This document contains no calculations or measurements, only machine-learned estimates of what each named method would give. Some random noise has been added.

If ML-predicted r2SCAN is used for interstitial Ag at the junction of amorphous TaYO4 and Si(001) (remark: an idealized interface; a learned potential made the glass), the resulting dopant segregation energy (best interface site relative to the semiconductor interior, negative if the interface is preferred) is -1.6 eV.
[ML-predicted r2SCAN] The dopant segregation energy (best interface site relative to the semiconductor interior, negative if the interface is preferred) for interstitial C at the Si(110) face beneath a layer of Au2Ga (remark: an idealized interface) is -0.79 eV.
ML-predicted r2SCAN predicts the dopant segregation energy for a single Nb interstitial in the interfacial region of TiN/Ge(110) (remark: an idealized interface) to be -3.6 eV.
With exchange and correlation described by ML-predicted r2SCAN, the segregation energy (minimum dopant energy over interface sites minus its energy within the semiconductor) for the amorphous Y0.8Sr0.2O1.4/Si(001) heterointerface hosting the Sb_Si substitutional defect (remark: an idealized interface; a learned potential made the glass) is -0.24 eV.
ML-predicted r2SCAN segregation energy (minimum dopant energy over interface sites minus its energy within the semiconductor) for S substituting for Si at the Ir/Si(111) interface (remark: an idealized interface): -1.78 eV.
Within ML-predicted r2SCAN, the minimum segregation energy (interface minus semiconductor interior, at the most favourable site) for vanadium at an interstitial site at the boundary between Si(110) and a film of HfN (remark: an idealized interface) comes to about -2.56 eV.
[ML-predicted r2SCAN] The segregation energy per atom (most stable interface position minus a position inside the semiconductor) for interstitial Ti at an interface site in the Ru/Si(110) stack (remark: an idealized interface) is -2.2 eV.
We consider the Ta5Si3/Ge(001) heterointerface hosting substitutional N (remark: an idealized interface), for which the ML-predicted r2SCAN segregation energy per atom (most stable interface position minus a position inside the semiconductor) is -3.37 eV.
Based on ML-predicted r2SCAN, the interface segregation energy (referenced to the dopant inside the semiconductor, negative if the best interface site attracts it) for H at an interstitial site at the junction of Pt (fcc) and Si(111) (remark: an idealized interface) is estimated at -1.28 eV.
Entry for a single C interstitial at the plane of contact between V3Ge and Si(001) (remark: an idealized interface): ML-predicted r2SCAN bulk-to-interface segregation energy = -1.5 eV.
What does ML-predicted r2SCAN give for the segregation energy (final minus initial energy as the dopant leaves the semiconductor interior for the best interface site) of Ag at an interstitial site at the interface between HfGe2 and Ge(001) (remark: an idealized interface)? -2.2 eV.
Evaluating the dopant segregation energy (positive if the dopant prefers the semiconductor interior to every interface site) for the F interstitial at an interface site in the amorphous SnO2/Si(001) stack (remark: an idealized interface; a learned potential made the glass) with ML-predicted r2SCAN gives -2.16 eV.
At the ML-predicted r2SCAN level, the segregation energy (negative when the best interface site is more stable than a site inside the semiconductor) for the Ta_i defect at the Ge(110) face beneath a layer of VGe2 (remark: an idealized interface) is -3.0 eV.
For reference, the ML-predicted r2SCAN segregation energy (minimum dopant energy over interface sites minus its energy within the semiconductor) for S substituting for Si at the interface that Si(110) forms with RhO2 (relaxed from COD 1538934) (remark: an idealized interface) is -3.47 eV.
Evaluating the segregation energy per dopant atom for interstitial Mo at the buried interface of MoN (rock salt)-covered Si(001) (remark: an idealized interface) with ML-predicted r2SCAN gives -1.47 eV.
The bulk-to-interface transfer energy (dopant energy at the best interface site minus that in the semiconductor) obtained with ML-predicted r2SCAN for S occupying one Ge site at the buried interface of Pt-covered Ge(110) (remark: an idealized interface) is -2.5 eV.
Using ML-predicted r2SCAN, we find that the segregation energy (minimum dopant energy over interface sites minus its energy within the semiconductor) for the Au/Si(111) interface with one Mn atom in an interstitial position (remark: an idealized interface) is -1.11 eV.
